All values below are estimates from a machine-learned model of what the named method would give, not calculations or measurements. Some random noise has been added.

In the ML-r2SCAN+rVV10 description of Sn(100) bonded to rock salt-type VC(110) with H at 2/3 monolayer coverage in between (remark: this method has passed no lab check, and failed one on pairs that react), the separation energy per unit area (after relaxation, impurity kept on the side that minimizes the energy) is 1.23 J/m2.
With exchange and correlation described by ML-HSE06, the pair dissociation energy (energy needed to split the neutral pair into isolated neutral defects) for O at an interstitial site and Mo occupying one Si site in adjacent positions in the silicon lattice is 0.48 eV.
The ML-r2SCAN number for the segregation energy (negative when the best interface site is more stable than a site inside the semiconductor) of Pd at an interstitial site at the interface that Si(001) forms with NiAs2 (remark: an idealized interface) is -1.2 eV.
Density functional theory with ML-r2SCAN puts the energy of segregation (dopant at the optimal interface site minus dopant in the semiconductor) for the Ti interstitial at the buried interface of NiP3 (relaxed from COD 1526484)-covered Si(110) (remark: an idealized interface) at -2.3 eV.
If you need the relaxed work of adhesion for Mo(110) deposited over 2.7 Si atoms per square nanometre on Ta3N5(110) (pseudobrookite structure) (remark: not checked against measurements), ML-r2SCAN gives 1.5 J/m².
The value we adopt for the ML-r2SCAN+rVV10 interfacial work of separation (both surfaces relaxed, impurity retained by the one that binds it more strongly) of the Au(001)/W2B(101) (CuAl2 structure) interface after the addition of Zr impurities at 1.1e15 cm⁻² (remark: this method has passed no lab check, and failed one on pairs that react) is about 4.2 J/m².
Question: For the amorphous Ta0.9Nb0.1O2.5/Si(001) interface with an extra Hf atom between lattice sites (remark: an idealized interface; a learned potential made the glass), what is the segregation energy (final minus initial energy as the dopant leaves the semiconductor interior for the best interface site) in ML-r2SCAN? Answer: -1.28 eV.
System: an overlayer of Co(0001) on Al-ended V2AlC(0001) (211 MAX structure) with 1/3 ML of N at the buried interface (remark: not checked against measurements); functional: ML-r2SCAN; work of separation (relaxed separated slabs minus the joined interface, per unit area, with the impurity on its preferred side): 3.3 J/m².
The ML-HSE06 prediction for the binding energy (drop in energy from two distant neutral defects to one neutral pair) of the first-neighbour pair formed by one Mn atom adsorbed on the sheet and an extra Ru atom on the monolayer in monolayer MoSe2 is about 2.19 eV.
Modelling NiAl(110) on TaB(111) (CrB structure) with Cl at a dose of 1.1e15 cm^-2 trapped beneath the film (remark: this method has passed no lab check, and failed one on pairs that react) with ML-r2SCAN+rVV10, one finds that the relaxed work of adhesion is 1.13 J/m2.
With the ML-HSE06 functional, the binding energy (energy released when two neutral defects form a neutral pair) for the first-neighbour pair formed by one S atom in place of a host O atom and the Fe_Hf substitutional defect in polar orthorhombic HfO2 works out to 2.74 eV.
Question: For the Al_Ge substitutional defect at the buried interface of Nb3Ge-covered Ge(110) (remark: an idealized interface), what is the dopant segregation energy in ML-r2SCAN? Answer: -0.7 eV.
For a system consisting of a single Pd interstitial at the Na/SiGe(110) interface (remark: an idealized interface), the ML-r2SCAN solute segregation energy (energy with the dopant at its preferred interface site less that with it in the semiconductor) is -1.0 eV.
With the ML-HSE06 functional, the binding energy (cost of moving the two defects far apart, all species neutral) for the first-neighbour pair formed by substitutional O on the P site and a single Ru interstitial in GaP (F-43m) works out to 0.9 eV.
Within the ML-r2SCAN approximation, the work of adhesion (energy per area to part the interface into relaxed surfaces, leaving the impurity where the energy is lower) for the Al(111)/C40-type TaSi2(11-21) interface after the addition of N at an areal density of 8.7 nm^-2 (remark: not checked against measurements) takes the value about 1.6 J/m2.
For the Na(110)-on-Ru-ended RuSi(111) (caesium chloride structure) interface carrying 2.7 atoms of B per square nanometre (remark: this method has passed no lab check, and failed one on pairs that react), we find the ML-r2SCAN+rVV10 work of separation to be 1.67 J/m².
Q: What is the ML-HSE06 defect binding energy (pair and separate parts all uncharged, positive means bound) for B occupying one Ge site immediately neighbouring interstitial Hf in SiGe, ordered as zinc blende (the real alloy is random)? A: 1.7 eV.
